Predictions of a model fitted to DFT for known or invented materials (not simulated directly)

- K₂LiAlP₂ in Ibam, No. 72, Sr_K: ML-HSE06 (remark: further charges may be stable) (0/+) level relative to the valence band maximum 2.48 eV
- Hg₄SbP₃Se₁₂ in C2/c, No. 15, La_Hg: ML-HSE06 (remark: further charges may be stable) (0/+) level relative to the valence band maximum 1.59 eV
- Sr₂CaHfSi₁₄N₂₂ in P4/nmm, No. 129, Hfᵢ: ML-HSE06 (remark: further charges may be stable) (0/+) level relative to the valence band maximum 3.80 eV
- lithium carbodiimide in I4/mmm, No. 139, O_N: ML-DD-RSH-CAM (remark: further charges may be stable) (0/+) level relative to the valence band maximum 4.52 eV